Surrogate-model predictions

{"compound": "wurtzite GaN", "system": "interstitial Zr atom [+4]", "method": "ML-estimated r2SCAN", "migration barrier [eV]": 1.69}
{"compound": "C-type Y2O3", "system": "one Ge atom in place of a host Y atom adjacent to Lu at a site normally held by Y", "method": "ML-HSE06", "remark": "shallow levels aren't counted", "ε(-1/-2) − E_V [eV]": 5.14}
{"compound": "α-quartz SiO2", "system": "Ga_Si-P_O pair", "method": "ML-HSE06", "binding energy (positive if they attract) (Ga_Si(-1) + P_O(0) → Ga_Si–P_O(-1)) [eV]": 0.68}
{"compound": "monoclinic ZrO2", "space_group": "P21/c", "system": "Y_Zr-Cl_i complex", "method": "ML-predicted HSE06", "binding energy for all-neutral constituents [eV]": 2.48}
{"compound": "germanium", "system": "Ca_Ge-Cu_i pair", "method": "estimated HSE06", "binding energy evaluated at the conduction band's bottom [eV]": 0.79}
{"compound": "Hf0.5Zr0.5O2 in hafnia's polar orthorhombic form, with Hf and Zr in alternate (001) planes", "system": "oxygen interstitial beside lutetium in place of one hafnium atom", "method": "estimated HSE06", "charge-conserving binding energy for Lu_Hf(-1) + O_i(0) → Lu_Hf–O_i(-1) [eV]": 0.26}
{"compound": "SiC", "system": "interstitial Ru atoms carrying total charge 0, 3C", "method": "ML-estimated r2SCAN", "energy barrier for diffusion (excluding formation) [eV]": 2.66}
{"compound": "β-gallia", "system": "complex of an interstitial Co atom and an interstitial vanadium atom", "method": "surrogate HSE06", "remark": "shallow levels aren't counted", "(3+/2+) triple donor level above the valence band [eV]": 2.64}
{"compound": "diamond", "system": "Sc atom occupying a C site paired with substitutional Sn on the C sublattice", "method": "ML-HSE06", "remark": "shallow levels aren't counted", "transition level below conduction band (0/-1) [eV]": 1.31}
{"compound": "θ-Al2O3", "space_group": "C2/m", "system": "silicon atom occupying an aluminum site paired with a Si_O substitution", "method": "surrogate HSE06", "remark": "shallow levels aren't counted", "ε(+5/+3) − E_V [eV]": 1.47}
{"compound": "zinc-blende ZnSe", "space_group": "F-43m", "system": "complex of Ti on the Zn sublattice and N on the Se sublattice at nearest-neighbour separation", "method": "ML-HSE06", "binding energy (positive if they attract) (between neutral defects) [eV]": 2.4}
{"compound": "wurtzite AlN", "space_group": "P63mc", "system": "Al on N's site next to B on Al's site", "method": "ML-estimated HSE06", "binding energy with pair and constituents neutral [eV]": 2.09}
{"compound": "zircon-type HfSiO4", "system": "complex of Cd substituting for Si and W in place of one Hf atom", "method": "surrogate HSE06", "remark": "shallow levels aren't counted", "transition level above valence band (0/-1) [eV]": 3.78}
{"compound": "orthorhombic Si2N2O", "system": "extra Na atom between lattice sites and S occupying one N site on neighbouring sites", "method": "ML-estimated HSE06", "binding energy of the complex formed via S_N(-1) + Na_i(+1) → S_N–Na_i(0) [eV]": 1.49}
{"compound": "Si", "system": "As_Si bound to a nearest-neighbour Si vacancy, q = +1, diamond-cubic", "method": "ML-estimated r2SCAN", "rate-limiting migration barrier [eV]": 1.37}
{"compound": "monoclinic HfO2", "system": "N_i defect in the first coordination shell of a single Mn atom replacing Hf", "method": "ML-estimated HSE06", "fixed-charge binding energy for Mn_Hf(-1) + N_i(+1) → Mn_Hf–N_i(0) [eV]": 1.56}
{"compound": "cubic BAs", "space_group": "F-43m", "system": "S on the As site next to a Cu atom at an interstitial site", "method": "estimated HSE06", "binding energy (positive if they attract) (Fermi level at the valence band's top) [eV]": -0.44}
{"compound": "B4 ZnO", "system": "complex of Be at a Zn site and interstitial N", "method": "ML-HSE06", "binding energy of the complex formed via Be_Zn(0) + N_i(+1) → Be_Zn–N_i(+1) [eV]": 0.85}
{"compound": "fluorite CeO2", "system": "substitutional As on the O site with the W-on-Ce substitution as its nearest neighbour", "method": "ML-estimated HSE06", "remark": "shallow levels aren't counted", "position of the +1/0 level above the VBM [eV]": 2.97}
{"compound": "cubic BN", "system": "first-neighbour pair formed by a vacant B site and W on the B sublattice", "method": "ML-estimated HSE06", "E_B (neutral) [eV]": 6.55}
{"compound": "anatase TiO2", "system": "Sb_Ti-Sn_Ti pair", "method": "ML-predicted HSE06", "defect-pair binding energy for Sb_Ti(+1) + Sn_Ti(0) → Sb_Ti–Sn_Ti(+1) [eV]": -0.03}
{"compound": "tetragonal SrTiO3", "system": "substitutional C on the Ti site paired with B on the Sr sublattice at nearest-neighbour distance", "method": "ML-HSE06", "binding energy (positive if they attract) (Fermi level at mid-gap) [eV]": 0.49}
{"compound": "β-Si3N4", "system": "Al at a Si site paired with In in place of one Si atom", "method": "surrogate HSE06", "charge-conserving binding energy for Al_Si(0) + In_Si(0) → Al_Si–In_Si(0) [eV]": 0.37}
{"compound": "MgO", "space_group": "Fm-3m", "system": "oxygen atom occupying a magnesium site next to a Sc_Mg substitution", "method": "ML-HSE06", "pair binding energy (O_Mg(-1) + Sc_Mg(+1) → O_Mg–Sc_Mg(0)) [eV]": 1.17}
{"compound": "ZB GaAs", "system": "complex of substitutional S on the As sublattice and a Cl_i interstitial", "method": "ML-predicted HSE06", "energy lowering upon pairing, S_As(+1) + Cl_i(+1) → S_As–Cl_i(+2) [eV]": 0}
{"compound": "bulk 2H-WSe2", "system": "nearest-neighbour configuration of one Zn atom in place of a host W atom and In substituting for W", "method": "ML-HSE06", "remark": "shallow levels aren't counted", "transition level above valence band (0/-1) [eV]": 0.33}
{"compound": "SnO2", "system": "Ge(i)^0, rutile", "method": "estimated HSE06", "migration barrier [eV]": 0.67}
{"compound": "zinc-blende AlAs", "space_group": "F-43m", "system": "P on Al's site next to Ti on Al's site", "method": "ML-estimated HSE06", "association energy for P_Al(0) + Ti_Al(0) → P_Al–Ti_Al(0) [eV]": 0.34}
{"compound": "Ti", "space_group": "P63/mmc", "system": "O_Ti–V_Ti pair, hcp", "method": "ML-estimated r2SCAN", "activation energy for migration [eV]": 1.18}
{"compound": "zinc-blende GaP", "system": "Lu on Ga's site next to interstitial H", "method": "surrogate HSE06", "defect-pair binding energy for Lu_Ga(0) + H_i(-1) → Lu_Ga–H_i(-1) [eV]": 0.39}
{"compound": "2H-MoS2", "system": "C interstitial paired with a Fe interstitial", "method": "estimated HSE06", "pair binding energy (C_i(-1) + Fe_i(+1) → C_i–Fe_i(0)) [eV]": 1.68}
{"compound": "TaC", "space_group": "Fm-3m", "system": "vacancy-mediated Nb diffusion, rock-salt, on C's site, paired with a vacancy of C", "method": "estimated r2SCAN", "diffusion barrier [eV]": 4.32}